Estimates from a network trained on simulations for materials that may not exist

We ran ML-r2SCAN on Na2ScAsS4 in Imma and found that its valence band DOS mass is 1.92 m₀.
When CsK2PO4 in I-42m is calculated with ML-r2SCAN, the valence band DOS mass is 13.3 m₀.
We ran ML-r²SCAN+rVV10 on Ba4GeAs4 in P42/nmc and found that its valence band DOS mass is 1.74 m₀.
When La2HfN2S2 in I4/mmm is calculated with ML-r2SCAN, the valence band DOS mass is 1.05 m₀.
We ran ML-r²SCAN+U on Sr3NiRu2O9 in P6_3/mmc and found that its valence band DOS mass is 7.4 m₀.
We ran ML-r²SCAN+U on LiAlCr2V2O8 in C222_1 and found that its valence band DOS mass is 9.7 m₀.
When BiVTeO6 in P2_12_12 is calculated with ML-r2SCAN, the valence band DOS mass is 3.76 m₀.
We ran ML-r2SCAN on Sc3In5O12 in P21/m and found that its valence band DOS mass is 6.5 m₀.
We ran ML-r2SCAN on NaLi2BN2 in I4/mmm and found that its valence band DOS mass is 4.0 m₀.
We ran ML-r²SCAN+rVV10 on Ba2AtClF2 in R-3m and found that its valence band DOS mass is 4.5 m₀.
When Cs2GeBr2F4 in I4/mmm is calculated with ML-r²SCAN+rVV10, the valence band DOS mass is 7.1 m₀.
We ran ML-r²SCAN+rVV10 on In4Ba2SP4 in Cc and found that its valence band DOS mass is 1.39 m₀.
We ran ML-r²SCAN+rVV10 on CsKCaCl4 in P-1 and found that its valence band DOS mass is 8.2 m₀.
When NaIF6 in R-3 is calculated with ML-r2SCAN, the valence band DOS mass is 18.1 m₀.
When K3CuNp2S6 in C2/m is calculated with ML-r²SCAN+rVV10, the valence band DOS mass is 7.5 m₀.
We ran ML-r2SCAN on P3Ir2RuO15 in P-4 and found that its valence band DOS mass is 6.0 m₀.
We ran ML-r²SCAN+rVV10 on Ca2ZnBiP in P21/m and found that its valence band DOS mass is 0.293 m₀.
We ran ML-r²SCAN+rVV10 on FrRbS in P-62m and found that its valence band DOS mass is 2.84 m₀.
We ran ML-r2SCAN on K2GdF5 in Pnma and found that its valence band DOS mass is 20.4 m₀.
We ran ML-r²SCAN+rVV10 on Ge14H15FeNO2 in P2_1 and found that its valence band DOS mass is 10.1 m₀.
We ran ML-r²SCAN+U on In3FeO6 in Cmmm and found that its valence band DOS mass is 5.8 m₀.
When Y2Fe5F21 in P2/c is calculated with ML-r2SCAN, the valence band DOS mass is 11.9 m₀.
We ran ML-r²SCAN+U+rVV10 on C2H14F2Fe2P2O10S2 in P-1 and found that its valence band DOS mass is 19.2 m₀.
We ran ML-r²SCAN+rVV10 on C14H18N12MoO8 in P-1 and found that its valence band DOS mass is 10.0 m₀.
When BaGeTe2 in P4/mmm is calculated with ML-r²SCAN+rVV10, the valence band DOS mass is 0.64 m₀.
We ran ML-r²SCAN+rVV10 on Rb2Li2CeS4 in P4/nmm and found that its valence band DOS mass is 3.09 m₀.
We ran ML-r2SCAN on Ag2CdZn3Ga2S8 in P1 and found that its valence band DOS mass is 2.07 m₀.
We ran ML-r2SCAN on KIn(CN2)2 in Pbcn and found that its valence band DOS mass is 4.7 m₀.
When In3TeH8 in I-42m is calculated with ML-r2SCAN, the valence band DOS mass is 2.34 m₀.
We ran ML-r²SCAN+U+rVV10 on Rb2CoI4 in P2_1/m and found that its valence band DOS mass is 4.1 m₀.
When Rb4AmF10 in C2/m is calculated with ML-r2SCAN, the valence band DOS mass is 13.1 m₀.
We ran ML-r²SCAN+U on Ag2CuMnO4 in P2/m and found that its valence band DOS mass is 2.72 m₀.